Machine-learning estimates, not calculations

Crystal; Theory; Remark; Work of separation [J/m2]
Sm(0001) on a TbHg(110) substrate; estimated r2SCAN+rVV10; -; 2.15
Pt2Ge(11-21) on a Ta5Si3(101) substrate; estimated r2SCAN+rVV10; -; 4.3
Pbam Y4C5(110) on P-3m1 HfSe2(0001); estimated r2SCAN+rVV10; this method failed a lab check: work of separation; 1.05
MgBe2N2(10-11) on a ZnSe(100) substrate; estimated r2SCAN+rVV10; -; 0.62